Rough figures, taken from calculations and perturbed at random.

For the F$_{\mathrm{O}}$-Ca$_{\mathrm{Zr}}$ complex in m-ZrO$_2$, the lowest energy found relative to the nearest pair (charge -1, 4.31 Å apart) expected from approximate r²SCAN is about 0.20 eV.
Using approximate r²SCAN, we find that the lowest energy found relative to the nearest pair (charge 0, 4.44 Å apart) for the V$_{\mathrm{S}}$-O$_{\mathrm{S}}$ complex in molybdenite (MoS$_2$) (No. 194) is 0.04 eV.
[approximate r²SCAN] The lowest energy found relative to the nearest pair (charge +3, 5.23 Å apart) for the V$_{\mathrm{O}}$-Zr$_{\mathrm{Y}}$ complex in cubic Y$_2$O$_3$ (No. 206) is 0.06 eV.
Approximate r²SCAN lowest energy found relative to the nearest pair (charge -2, 3.23 Å apart) for the C$_{\mathrm{N}}$-B$_{\mathrm{Si}}$ complex in sinoite (Si$_2$N$_2$O) (remark: B_Si–C_N can rearrange into a lower defect): about -0.5 eV.
What does approximate r²SCAN give for the lowest energy found relative to the nearest pair (charge 0, 4.01 Å apart) of the Si$_{\mathrm{Ge}}$-C$_{\mathrm{Ge}}$ complex in alpha-Ge? about -0.04 eV.
The value we adopt for the approximate r²SCAN lowest energy found relative to the nearest pair (charge -2, 4.84 Å apart) of the C$_{\mathrm{As}}$-Be$_{\mathrm{Ga}}$ complex in CuAu-type GaInAs$_2$ (an ordered alloy) is -0.21 eV.
The short answer is that the approximate r²SCAN lowest energy found relative to the nearest pair (charge -1, 4.54 Å apart) for the Zr$_{\mathrm{Hf}}$-Sc$_{\mathrm{Hf}}$ complex in monoclinic HfO$_2$ (No. 14) is 0.14 eV.
For the lowest energy found relative to the nearest pair (charge +1, 3.74 Å apart) for the Ti$_{\mathrm{Hf}}$-F$_{\mathrm{O}}$ complex in ZrHfO$_4$ (No. 7, an ordered alloy), the approximate r²SCAN value is 0.0 eV.
